Machine-learning estimates, not calculations

compound; symmetry; case; method; result
monoclinic hafnia; #14; substitutional Cd impurity at the Hf site next to a substitutional Sn impurity at the Hf site (Cd_Hf–Sn_Hf); ML-predicted HSE06; pairing energy (> 0 is attractive) for (Cd_Hf-Sn_Hf)′′′′ from Cd_Hf′′ + Sn_Hf′′ -0.53 eV
aluminum nitride; -; substitutional Sc impurity at the Al site next to the Na interstitial (Sc_Al–Na_i); ML-predicted HSE06; pairing energy (> 0 is attractive) for neutral defects 0.37 eV
monoclinic zirconium dioxide; #14; substitutional W impurity at the Zr site next to the F interstitial (W_Zr–F_i); estimated HSE06; pairing energy (> 0 is attractive) for (W_Zr-F_i)^{•} from W_Zr^{••} + F_i′ 0.63 eV
4H-silicon carbide; #186; substitutional F impurity at the C site next to the Cu interstitial (F_C–Cu_i); estimated HSE06; pairing energy (> 0 is attractive) for (F_C-Cu_i)^{•} from F_C^{•} + Cu_i^{×} 1.68 eV